# Output of a DFT surrogate for real and hypothetical materials (not first-principles results)

At the ML-r2SCAN meta-GGA level, K2LiCrO4 (C2/m) shows a C<sub>66</sub> of 20.5 GPa.